Properties predicted by machine learning:

Calculations on hafnium titanium boride (Hf₂TiB₄) (Immm, no. 71) with ML-DFT-PBEsol yield an estimated band gap of 0.00 eV. Calculations on the Sr-Y-Ni-Ir compound SrYNiIr (Pmm2, no. 25) with ML-DFT (r2SCAN) yield an estimated band gap of 0.00 eV. Calculations on the Y-Zr compound YZr (Cmmm, no. 65) with ML-DFT (r2SCAN) yield an estimated band gap of 0.00 eV. Calculations on CuNiTe2 (P3m1) with ML-DFT-PBEsol yield an estimated band gap of 0.00 eV. With ML-r2SCAN+rVV10, we obtain for potassium lithium lanthanum bromide (KLiLaBr₅) (C2/c, no. 15) an estimated band gap of 4.41 eV. With ML-DFT (r2SCAN), we obtain for La2Cr4As3P (P-4m2) an estimated band gap of 0.00 eV. Calculations on hafnium palladium thallium oxide (HfPdTl₂O₆) (Cccm, no. 66) with ML-r2SCAN+U yield an estimated band gap of 0.14 eV. With ML-DFT (r2SCAN), we obtain for the Sr-In-Sn compound Sr₈In₂Sn (C2/m, no. 12) an estimated band gap of 0.00 eV. With ML-r2SCAN+rVV10, we obtain for YbHCl (R3m, no. 160) an estimated band gap of 0.30 eV. With ML-DFT (r2SCAN), we obtain for the Pd-Hg compound PdHg₂ (Cmmm, no. 65) an estimated band gap of 0.00 eV. With ML-DFT (r2SCAN), we obtain for LiTi₃Ga₆OsO₉ (Pmmm, no. 47) an estimated band gap of 0.00 eV. With ML-DFT (r2SCAN), we obtain for SrZn₄Si₆P₆ (Ama2, no. 40) an estimated band gap of 0.49 eV. With ML-DFT (r2SCAN), we obtain for the Sc-W-Ni compound Sc₂WNi₉ (P4/mmm, no. 123) an estimated band gap of 0.00 eV. With ML-DFT (r2SCAN), we obtain for lithium nickel sulfide (Li₃NiS₈) (R3̄, no. 148) an estimated band gap of 0.00 eV. With ML-DFT (r2SCAN), we obtain for the Mg-Ta-Cu-Rh compound Mg₃Ta₈Cu₃Rh₄ (P6/mmm, no. 191) an estimated band gap of 0.00 eV. Calculations on lanthanum cobalt bismuth oxide (La₃Co₃BiO₁₀) (I4/mmm, no. 139) with ML-DFT (r2SCAN) yield an estimated band gap of 0.00 eV.